Machine-learning estimates, not calculations

Q: What does surrogate r2SCAN+rVV10 give for Im-3m W(110)/Fm-3m HoTe(100)?
A: The ideal work of separation (W$_{sep}$) is 2.2 J m⁻².

Task: estimate the surrogate r2SCAN+rVV10 result for Pm-3n Nb$_{3}$Au(110)/P6$_{3}$/mmc Mg(0001).
Answer: ideal work of separation (W$_{sep}$) 2.63 J m⁻²

Task: estimate the surrogate r2SCAN+rVV10 result for a film of Ce(001) on CaSnO$_{3}$(001) (remark: this method failed a lab check: a work of adhesion's change between two substrates).
Answer: separation work 3.62 J m⁻²

Task: estimate the surrogate r2SCAN+rVV10 result for Fm-3m HfB$_{12}$(100)/Pnma TiSi(110).
Answer: ideal work of separation (W$_{sep}$) 3.26 J m⁻²

Q: What does surrogate r2SCAN+rVV10 give for Pnma NiGe(001)/Pmn2$_{1}$ Cu$_{2}$HgSiS$_{4}$(110) (remark: this method failed a lab check: work of separation)?
A: The ideal work of separation (W$_{sep}$) is 0.88 J m⁻².

Task: estimate the surrogate r2SCAN+rVV10 result for I4/mmm Gd$_{2}$BiO$_{2}$(001)/Fd-3m LaRh$_{2}$(100).
Answer: ideal work of separation (W$_{sep}$) 2.83 J m⁻²

Q: What does surrogate r2SCAN+rVV10 give for Fm-3m HoS(100)/P-42$_{1}$c Pd$_{4}$S(110)?
A: The ideal work of separation (W$_{sep}$) is 2.54 J m⁻².

Task: estimate the surrogate r2SCAN+rVV10 result for a film of Pd(111) on quartz-type SiO$_{2}$(0001) (remark: this method failed a lab check: a work of adhesion's change between two substrates).
Answer: separation work 0.42 J m⁻²

Task: estimate the surrogate r2SCAN+rVV10 result for I4/mmm Gd$_{2}$BiO$_{2}$(103)/Pnma MoO$_{3}$(100) (remark: this method failed a lab check: work of separation).
Answer: ideal work of separation (W$_{sep}$) 1.6 J m⁻²

Task: estimate the surrogate r2SCAN+rVV10 result for R-3m KSmS$_{2}$(0001)/I4$_{1}$/a CaZnF$_{4}$(112).
Answer: ideal work of separation (W$_{sep}$) 0.31 J m⁻²

Task: estimate the surrogate r2SCAN+rVV10 result for Pm-3m RuAl(100)/Pm-3n V$_{3}$Sb(110).
Answer: ideal work of separation (W$_{sep}$) 6.91 J m⁻²

Task: estimate the surrogate r2SCAN+rVV10 result for Pm-3m Na$_{3}$OCl(110)/P4$_{2}$/nmc HfO$_{2}$(100).
Answer: ideal work of separation (W$_{sep}$) 1.64 J m⁻²

Q: What does surrogate r2SCAN+rVV10 give for Fd-3m NdPt2(111) on I4/mmm TiH2(101)?
A: The ideal work of separation (W$_{sep}$) is 2.48 J m⁻².

Task: estimate the surrogate r2SCAN+rVV10 result for P4/nmm Bi$_{2}$OS$_{2}$(001)/Fm-3m Na$_{2}$O(110).
Answer: ideal work of separation (W$_{sep}$) 0.56 J m⁻²

Task: estimate the surrogate r2SCAN+rVV10 result for R3m NiS(10-11) on I4/mmm Ca4As2O(001) (remark: this method failed a lab check: work of separation).
Answer: ideal work of separation (W$_{sep}$) 1.61 J m⁻²

Task: estimate the surrogate r2SCAN+rVV10 result for P6/mmm SrPd5(0001) on P6/mmm La10Si8O3(10-10).
Answer: ideal work of separation (W$_{sep}$) 3.72 J m⁻²

Q: What does surrogate r2SCAN+rVV10 give for Pm-3n V$_{3}$Ge(110)/P6/mmm YCu$_{5}$(11-21)?
A: The ideal work of separation (W$_{sep}$) is 3.55 J m⁻².

Task: estimate the surrogate r2SCAN+rVV10 result for P-3m1 MgO$_{2}$H$_{2}$(0001)/C2/m Y$_{2}$Si$_{2}$O$_{7}$(010).
Answer: ideal work of separation (W$_{sep}$) 1.29 J m⁻²

Task: estimate the surrogate r2SCAN+rVV10 result for Cc Cu$_{2}$SiS$_{3}$(010)/Fm-3m Cs$_{2}$SnCl$_{6}$(110).
Answer: ideal work of separation (W$_{sep}$) 0.37 J m⁻²

Task: estimate the surrogate r2SCAN+rVV10 result for P6$_{3}$/mcm Ti$_{5}$Si$_{3}$(10-10)/P4$_{2}$/n Nb$_{3}$Si(110).
Answer: ideal work of separation (W$_{sep}$) 4.73 J m⁻²

Q: What does surrogate r2SCAN+rVV10 give for F-43m CuBr(110)/I-42d CdGeAs$_{2}$(100)?
A: The ideal work of separation (W$_{sep}$) is 0.34 J m⁻².

Task: estimate the surrogate r2SCAN+rVV10 result for Fm-3m ZrO$_{2}$(111)/Fm-3m CaSe(100).
Answer: ideal work of separation (W$_{sep}$) 0.61 J m⁻²

Task: estimate the surrogate r2SCAN+rVV10 result for a film of In(101) on SrF$_{2}$(111) (remark: this method failed a lab check: a work of adhesion's change between two substrates).
Answer: separation work 0.27 J m⁻²

Task: estimate the surrogate r2SCAN+rVV10 result for P-3m1 Ta2C(10-10) on Cmcm TaB(010).
Answer: ideal work of separation (W$_{sep}$) 6.29 J m⁻²